compound & space group & system & method & remark & result \\
\hline
BaMnF4 & Cc & - & ML-r²SCAN+U & - & Debye temperature T_D 287 K \\
Sr6B4Se9O3 & Pc & strontium vacancy defect, at the defect's most favorable μ limit & ML-r²SCAN with HSE06 band edges & further charges may be stable & E_f(q = -1, E_F = E_VBM) 2.9 eV \\